Predictions of a model fitted to DFT for possibly hypothetical materials (not calculations):

With ML-r2SCAN, quasi-harmonic to first order, we obtain for Nb5Fe4Co [Pm] a direction-averaged linear expansion coefficient α_L(300 K) computed with the r2SCAN functional of 7.4 10⁻⁶/K.

Calculations on CaMg₂Si [P2₁/c, #14] with ML-r2SCAN, quasi-harmonic to first order yield a direction-averaged linear expansion coefficient α_L(300 K) computed with the r2SCAN functional of 16.7 10⁻⁶/K.

Calculations on Mg2Sn [Fm-3m] with ML-r²SCAN yield an orientation-averaged linear expansion coefficient α(300 K) of 15.3 10⁻⁶/K.

Calculations on Nb₂PSe₂ [R3m, #160] with ML-r²SCAN yield an orientation-averaged linear expansion coefficient α(300 K) of 10.3 10⁻⁶/K.

Calculations on Y3LaO6 [Ia-3] with ML-r²SCAN yield an orientation-averaged linear expansion coefficient α(300 K) of 7.0 10⁻⁶/K.

Calculations on GdY₂ScTe₂O₄ [I4mm, #107] with ML-r2SCAN+U yield an orientation-averaged linear expansion coefficient α(300 K) of 10.7 10⁻⁶/K.

With ML-r2SCAN, quasi-harmonic to first order, we obtain for Pd4Pt3Zn [C2/m] a direction-averaged linear expansion coefficient α_L(300 K) computed with the r2SCAN functional of 11.5 10⁻⁶/K.

With ML-r2SCAN, quasi-harmonic to first order, we obtain for Mg2MnAl3In12Sn6 [P-31m] a direction-averaged linear expansion coefficient α_L(300 K) computed with the r2SCAN functional of 20.7 10⁻⁶/K.

Calculations on La₅NiGe₇ [P6₃/mcm, #193] with ML-r²SCAN yield an orientation-averaged linear expansion coefficient α(300 K) of 12.3 10⁻⁶/K.

Calculations on PtAlNbO6 [P21] with ML-r2SCAN, quasi-harmonic to first order yield a direction-averaged linear expansion coefficient α_L(300 K) computed with the r2SCAN functional of 4.4 10⁻⁶/K.

With ML-r²SCAN, we obtain for Ni₂N (dinickel nitride) [Pnnm, #58] an orientation-averaged linear expansion coefficient α(300 K) of 10.2 10⁻⁶/K.

With ML-r2SCAN, quasi-harmonic to first order, we obtain for Sc₂RhS₆ [P4₂/mnm, #136] a direction-averaged linear expansion coefficient α_L(300 K) computed with the r2SCAN functional of 8.1 10⁻⁶/K.

Calculations on NbTi₂PtN [P3m1, #156] with ML-r2SCAN, quasi-harmonic to first order yield a direction-averaged linear expansion coefficient α_L(300 K) computed with the r2SCAN functional of 7.1 10⁻⁶/K.

With ML-r2SCAN+rVV10, we obtain for TlGaSb2 [I-42d] an orientation-averaged linear expansion coefficient α(300 K) of 7.0 10⁻⁶/K.

With ML-r2SCAN, quasi-harmonic to first order, we obtain for Al₂Rh₅PtB [I4mm, #107] a direction-averaged linear expansion coefficient α_L(300 K) computed with the r2SCAN functional of 8.7 10⁻⁶/K.

With ML-r2SCAN, quasi-harmonic to first order, we obtain for Li₅AlF₈ [P4₃32, #212] a direction-averaged linear expansion coefficient α_L(300 K) computed with the r2SCAN functional of 25.5 10⁻⁶/K.

Calculations on MgGeN₂ (magnesium germanium nitride) [Pna2₁, #33] with ML-r2SCAN, quasi-harmonic to first order yield a direction-averaged linear expansion coefficient α_L(300 K) computed with the r2SCAN functional of 4.2 10⁻⁶/K.

Calculations on NaTi₂N₃ [Cmcm, #63] with ML-r2SCAN, quasi-harmonic to first order yield a direction-averaged linear expansion coefficient α_L(300 K) computed with the r2SCAN functional of 8.0 10⁻⁶/K.

Calculations on Li₁₂Pa₈Ge₁₀Ir₅ [R3̄m, #166] with ML-r2SCAN, quasi-harmonic to first order yield a direction-averaged linear expansion coefficient α_L(300 K) computed with the r2SCAN functional of 12.3 10⁻⁶/K.

Calculations on griceite (lithium fluoride) with ML-r2SCAN, quasi-harmonic to first order yield a direction-averaged linear expansion coefficient α_L(300 K) computed with the r2SCAN functional of 27.0 10⁻⁶/K.

Calculations on Zr8GeSi7 [P-1] with ML-r2SCAN, quasi-harmonic to first order yield a direction-averaged linear expansion coefficient α_L(300 K) computed with the r2SCAN functional of 7.7 10⁻⁶/K.

With ML-r2SCAN, quasi-harmonic to first order, we obtain for SrBaGeO₄ [Pnma, #62] a direction-averaged linear expansion coefficient α_L(300 K) computed with the r2SCAN functional of 12.0 10⁻⁶/K.

Calculations on LaGeAsO6 [P312] with ML-r2SCAN, quasi-harmonic to first order yield a direction-averaged linear expansion coefficient α_L(300 K) computed with the r2SCAN functional of 4.3 10⁻⁶/K.

Calculations on RhRu7 [Fm-3m] with ML-r2SCAN, quasi-harmonic to first order yield a direction-averaged linear expansion coefficient α_L(300 K) computed with the r2SCAN functional of 7.1 10⁻⁶/K.